Compound; Symmetry; Case; Method; Remark; Result
Li4BrCl3; P-3m1; -; ML-r2SCAN; without LO-TO splitting; highest zone-center phonon 391 cm-1
P3121 BeF2(10-10) on F-43m AlP(100), fit 2; -; -; ML-r2SCAN+rVV10 with HSE06 band edges; -; valence offset (film less substrate) -5.96 eV
monoclinic Pt₂GeSi₂; P2₁/m; -; ML-HSE06; -; predicted band gap 0.00 eV
38.9La₂O₃-61.1ZrO₂ glass (mol%); -; -; ML-r2SCAN+rVV10; a learned potential made the glass; Young's modulus 99 GPa
monoclinic AcLiBr₄; C2/m; -; ML-r2SCAN+rVV10; -; hole mass 1.83 m_e
K3Ag3As2; R-3m; interstitial Cl, in the growth that favours it most; ML-r2SCAN+rVV10 with HSE06 band edges; further charges may be stable; formation energy with Fermi level in mid gap 2.10 eV
orthorhombic Cu₂CdGeS₄ (copper cadmium germanium sulfide); Pmn2₁; (010) facet; an ML model of the study of adsorption in HSE06 (starting from r2SCAN's structures); -; adsorption energy of H by HSE06 1.23 eV
hexagonal KLaS₂ (potassium lanthanum sulfide); P6₃/mmc; -; ML-r2SCAN and r2SCAN+rVV10; -; electronic permittivity 4.41